ML-r2SCAN meta-GGA predicts that AuSn3O6 in Cmmm has a reflectance (550 nm) of 11.6 %. ML-r2SCAN meta-GGA predicts that Ga2CuPdIn in P-1 has a reflectance (550 nm) of 68.1 %. ML-r2SCAN+rVV10 gives SrCd2Bi2 in Imm2 a reflectance (550 nm) of 50.3 %. ML-r2SCAN meta-GGA predicts that AcPt4In in F-43m has a reflectance (550 nm) of 57.3 %.